Surrogate-model predictions

ML-r2SCAN+rVV10 run on BiF₃ (010) [Pnma] with a LiCl (100) [Fm3̄m] overlayer finished: interface separation energy = 0.45 J m⁻²
ML-r2SCAN+rVV10 run on Al₃Sc (111)/C-terminated antiperovskite-structured Ti₃AlC (001) (remark: this method has passed no lab check, and failed one on pairs that react) finished: work of interfacial separation per unit area = 2.69 J m⁻²
ML-r2SCAN+rVV10 run on Zr₃AlN (021) [Cmcm] with a Cu₃Ge (100) [Pmmn] overlayer finished: interface separation energy = 3.42 J m⁻²
ML-r2SCAN+rVV10 run on Fm-3m AgBr(110) on Fd-3m Ca2Ta2O7(110) finished: interface separation energy = 0.42 J m⁻²
ML-r2SCAN+rVV10 run on BaB₂Se₆ (001) [Cmce] with a Cu₃VSe₄ (110) [P4̄3m] overlayer finished: interface separation energy = 0.5 J m⁻²
ML-r2SCAN+rVV10 run on Ti₂InN (0001) [P6₃/mmc] with a TiAl (001) [P4/mmm] overlayer finished: interface separation energy = 4.41 J m⁻²
ML-r2SCAN+rVV10 run on P63/mmc TaS2(0001) on Fm-3m TbAs(100) finished: interface separation energy = 1.01 J m⁻²
ML-r2SCAN+rVV10 run on PbBrF (001) [P4/nmm] with a ZnAl₂Te₄ (100) [I4̄] overlayer finished: interface separation energy = 0.18 J m⁻²